a-Si–Al–Ti–O–N (23.5 at.% Si, 10.3 at.% Al, 2.9 at.% Ti, 53.1 at.% O and 10.1 at.% N); ML-hybrid DFT (HSE06) (remark: a learned potential made the glass); predicted E_gap (incl. tail states) 3.63 eV
amorphous Y46Se40Ta14 oxynitride with 29% N; ML-hybrid DFT (HSE06) (remark: a learned potential made the glass); predicted E_gap (incl. tail states) 3.54 eV
a-Sr22.9Si14.6La4.2O58.3; ML-hybrid DFT (HSE06) (remark: a learned potential made the glass); predicted E_gap (incl. tail states) 5.03 eV
a-Si27.3Ti6O66.7; ML-hybrid DFT (HSE06) (remark: a learned potential made the glass); predicted E_gap (incl. tail states) 5.19 eV
amorphous As53Mg24Sn23 oxynitride with 37% N; ML-hybrid DFT (HSE06) (remark: a learned potential made the glass); predicted E_gap (incl. tail states) 3.10 eV
a-GaSiAsSe (atomic ratio Ga:Si:As:Se = 19:16:9:56); ML-hybrid DFT (HSE06) (remark: a learned potential made the glass); predicted electronic band gap ignoring tail states 2.49 eV
a-Si–Mg–O–N (26.6 at.% Si, 15 at.% Mg, 38.5 at.% O and 19.8 at.% N); ML-DFT (r2SCAN) (remark: a learned potential made the glass); predicted E_gap (incl. tail states) 3.36 eV
a-Sr17.6Al16.4Si8O58.1; ML-DFT (r2SCAN) (remark: a learned potential made the glass); predicted E_gap (incl. tail states) 3.97 eV
a-AsSbSeS (atomic ratio As:Sb:Se:S = 6:24:67:3); ML-r²SCAN+D3 (remark: a learned potential made the glass); predicted electronic band gap ignoring tail states 1.10 eV
a-Si–Al–La–O–N (15.5 at.% Si, 13.1 at.% Al, 12.3 at.% La, 39 at.% O and 20.1 at.% N); ML-hybrid DFT (HSE06) (remark: a learned potential made the glass); predicted E_gap (incl. tail states) 4.08 eV
a-Y–Si–O–N (21.5 at.% Y, 18.3 at.% Si, 42.7 at.% O and 17.5 at.% N); ML-hybrid DFT (HSE06) (remark: a learned potential made the glass); predicted E_gap (incl. tail states) 4.33 eV
a-GeSbTeSe (atomic ratio Ge:Sb:Te:Se = 20:49:6:25); ML-hybrid DFT (HSE06) (remark: a learned potential made the glass); predicted electronic band gap ignoring tail states 1.30 eV
a-Mg–Si–O–N (29.3 at.% Mg, 15.8 at.% Si, 42.8 at.% O and 12.1 at.% N); ML-hybrid DFT (HSE06) (remark: a learned potential made the glass); predicted E_gap (incl. tail states) 4.01 eV
a-La21.1Si12.8Ta2.6O63.6; ML-hybrid DFT (HSE06) (remark: a learned potential made the glass); predicted E_gap (incl. tail states) 5.48 eV
a-AsSbTeS (atomic ratio As:Sb:Te:S = 31:11:11:47); ML-r²SCAN+D3 (remark: a learned potential made the glass); predicted electronic band gap ignoring tail states 1.64 eV
a-GeSiSe (atomic ratio Ge:Si:Se = 26:16:58); ML-hybrid DFT (HSE06) (remark: a learned potential made the glass); predicted electronic band gap ignoring tail states 2.31 eV
amorphous Si92Sr8 oxynitride with 17% N; ML-hybrid DFT (HSE06) (remark: a learned potential made the glass); predicted E_gap (incl. tail states) 4.69 eV
a-SiAsS (atomic ratio Si:As:S = 20:12:68); ML-hybrid DFT (HSE06) (remark: a learned potential made the glass); predicted electronic band gap ignoring tail states 3.37 eV
a-Si–Mg–O–N (26.6 at.% Si, 13.1 at.% Mg, 48.2 at.% O and 12.1 at.% N); ML-DFT (r2SCAN) (remark: a learned potential made the glass); predicted E_gap (incl. tail states) 3.57 eV
a-Mg22.8Al17.1Ge3.9O56.2; ML-DFT (r2SCAN) (remark: a learned potential made the glass); predicted E_gap (incl. tail states) 3.60 eV
a-La18.4Si15.8Y2.6O63.2; ML-DFT (r2SCAN) (remark: a learned potential made the glass); predicted E_gap (incl. tail states) 4.50 eV
a-GeAsSb (atomic ratio Ge:As:Sb = 72:18:10); ML-hybrid DFT (HSE06) (remark: a learned potential made the glass); predicted electronic band gap ignoring tail states 1.45 eV
a-Si–Sc–O–N (32.1 at.% Si, 4.4 at.% Sc, 48.9 at.% O and 14.6 at.% N); ML-DFT (r2SCAN) (remark: a learned potential made the glass); predicted E_gap (incl. tail states) 3.39 eV
a-GeSiSe (atomic ratio Ge:Si:Se = 22:14:64); ML-r²SCAN+D3 (remark: a learned potential made the glass); predicted electronic band gap ignoring tail states 1.83 eV
a-Ge31.6Al2O66.3; ML-DFT (r2SCAN) (remark: a learned potential made the glass); predicted E_gap (incl. tail states) 3.77 eV
amorphous Ti38Si36Y26 oxide; ML-DFT (r2SCAN) (remark: a learned potential made the glass); predicted E_gap (incl. tail states) 3.26 eV
a-GeSiAsSeS (atomic ratio Ge:Si:As:Se:S = 13:15:22:5:45); ML-hybrid DFT (HSE06) (remark: a learned potential made the glass); predicted electronic band gap ignoring tail states 2.55 eV
a-GeAs (atomic ratio Ge:As = 15:85); ML-r²SCAN+D3 (remark: a learned potential made the glass); predicted electronic band gap ignoring tail states 1.38 eV
amorphous Si79Y14Ti7 oxynitride with 39% N; ML-DFT (r2SCAN) (remark: a learned potential made the glass); predicted E_gap (incl. tail states) 2.31 eV
a-GaSiAsTe (atomic ratio Ga:Si:As:Te = 16:28:15:41); ML-r²SCAN+D3 (remark: a learned potential made the glass); predicted electronic band gap ignoring tail states 1.32 eV
amorphous Si80Ta20 oxynitride with 14% N; ML-hybrid DFT (HSE06) (remark: a learned potential made the glass); predicted E_gap (incl. tail states) 3.79 eV
amorphous Si68Al32 oxynitride with 27% N; ML-hybrid DFT (HSE06) (remark: a learned potential made the glass); predicted E_gap (incl. tail states) 4.75 eV